ML estimates for known or invented materials:

The (131) facet of CaMnO3 (calcium manganite) (space group Cmcm) was studied in ML-r²SCAN+U, where its surface formation energy equals 1.3 J m-2. Within an ML model of a dielectric-dependent hybrid + spin-orbit coupling, the β-Ga1.75In0.25O3/β-Al1.25In0.5Ga0.25O3 heterojunction grown on β-Al0.5In0.5GaO3(−201) (remark: this method failed a lab check) is found to have a conduction-band offset (β-Al1.25In0.5Ga0.25O3 minus β-In0.25Ga1.75O3) of 0.7 eV. Within ML-r²SCAN with HSE06's shift, a-Si0.65Mg0.22Ge0.13O1.78 (remark: a learned potential made the glass; this method failed a lab check) is found to have an estimated Tauc bandgap E_g of 5.6 eV. The (0001) facet of Sc8NSe4S3 (space group R-3m) was studied in ML-r2SCAN meta-GGA, where its workfunction equals 4.6 eV. O_i migration in AcSnO3 (space group Pnma) (ion charge: -2, path: the easiest) was studied in ML-r²SCAN+U on a learned potential's paths, where its migration barrier equals 0.7 eV. The (10-10) surface of CuOCN (space group P63mc) (from the bulk band edges) was studied in ML-HSE06 hybrid DFT, where its ionisation energy equals 5.7 eV. Within ML-HSE06 hybrid DFT, Sr2Ge(OH)8 (space group P21/c) is found to have an estimated band-gap energy of 6.3 eV. Within ML-r²SCAN+rVV10, Ti4Ge7TcF32 (space group Pbcn) is found to have an elastic shear modulus of 14 GPa.